Estimates for ideal, clean interfaces

crystal  functional  remark  work of separation W$_{sep}$ [J/m²]
Pm-3m TbZn(110) on F-43m BeSe(110)  ML-r2SCAN+rVV10  this method failed a lab check: work of separation  1.4
Al(110) (Fm$\bar{3}$m) on an OsSi(100) (P2$_1$3) substrate  ML-r2SCAN+rVV10  this method failed a lab check: work of separation  3.5